Estimated by a model fitted to DFT

Calculations on interstitial H next to interstitial vanadium (V, which isn't a vacancy) in bixbyite In2O3 (Ia-3) with ML-HSE06 yield a pair binding energy (> 0 is attractive) for (H_i–vanadium_i)[+3] from H_i[+1] + vanadium_i[+2] of -0.53 eV. Calculations on a complex of Li at an Al site and a V_O vacancy in alpha-Al2O3 (R-3c) with ML-HSE06 yield a complex binding energy with E_F at the conduction band's bottom of -0.2 eV. Calculations on the Co_i-O_i complex in silicon with estimated HSE06 yield a binding energy with pair and constituents neutral of 0.39 eV. With ML-predicted HSE06, we obtain for Fe on Ti's site next to I on O's site in tetragonal SrTiO3 a binding energy (positive if they attract) (Fe_Ti(0) + I_O(+1) → Fe_Ti–I_O(+1)) of 0.47 eV. With ML-predicted r2SCAN, we obtain for diffusing Co interstitials in charge state 0 in SiC (4H) a migration barrier of 1.22 eV. Calculations on a Ti substitutional on Hf paired with a vanadium interstitial in monoclinic HfO2 with ML-predicted HSE06 (remark: shallow levels aren't counted) yield a (-/2-) double acceptor level above the valence band of 5.16 eV. Calculations on Sr on Zr's site next to interstitial O in monoclinic ZrO2 with surrogate HSE06 yield a binding energy (positive if they attract) (Sr_Zr(0) + O_i(+1) → Sr_Zr–O_i(+1)) of 1.37 eV. With surrogate HSE06, we obtain for a N_i interstitial beside substitutional tin on the indium sublattice in zinc-blende InP (F-43m) a Fermi-level-dependent binding energy at mid-gap of 0.42 eV. With ML-estimated HSE06, we obtain for Nb substituting for La next to interstitial Fe in rhombohedral LaAlO3 (R-3c) a defect-pair binding energy for Nb_La(+2) + Fe_i(+4) → Nb_La–Fe_i(+6) of -0.43 eV. Calculations on substitutional Zr on the Ge site as a nearest neighbour of substitutional Cu on the Ge site in rutile GeO2 with ML-estimated HSE06 yield a binding energy (positive if they attract) (Fermi level at mid-gap) of 0.34 eV. With ML-HSE06, we obtain for a Co interstitial paired with a Li_i interstitial in C (Fd-3m) (remark: shallow levels aren't counted) a transition level above valence band (+2/+1) of 2.26 eV. With estimated HSE06, we obtain for a complex of the Li_i defect and substitutional C on the O site at nearest-neighbour separation in α-quartz SiO2 (P3221) a binding energy (positive if they attract) (C_O(0) + Li_i(+1) → C_O–Li_i(+1)) of -0.04 eV. Calculations on a complex of interstitial N and the Y-on-Hf substitution at nearest-neighbour separation in HfZrO4 (Pc) (an ordered alloy) with ML-estimated HSE06 (remark: shallow levels aren't counted) yield a thermodynamic +2/+1 level above the valence band of 1.35 eV. Calculations on mobile interstitial He in Au (Fm-3m) (fcc) with ML-predicted r2SCAN yield a migration barrier of 0.28 eV. Calculations on Nb substituting for Zn paired with Sc in place of one Zn atom in zinc-blende ZnTe with ML-predicted HSE06 yield a neutral binding energy of 0.73 eV. Calculations on a single F interstitial as a nearest neighbour of an extra N atom between lattice sites in wurtzite GaN with ML-HSE06 yield an energy gain upon F_i(+1) + N_i(+1) → F_i–N_i(+2) of 1.69 eV.